# Machine-learning estimates for known or invented materials (not calculations)

ML-r2SCAN+rVV10 predicts that the (3-1-21) surface plane of rubidium barium yttrium chloride (RbBaYCl6) in P-31c, no. 163 has an IP of 7.37 eV.
ML-r2SCAN+rVV10 predicts that lithium strontium tin telluride (Li2SrSn2Te4) in R-3m, no. 166 has a static dielectric constant κ of 49.0.
ML-GGA-PBEsol gives Ni12Ge3Sb in Im-3m a shear modulus of 94 GPa.
ML-HSE06 + SOC gives the interface of Al0.8125In0.1875Sb with InAs, (110) orientation, at the in-plane lattice constant of GaAs (remark: this method failed a lab check) a band offset VBM(first layer) − VBM(second layer) of 0.51 eV.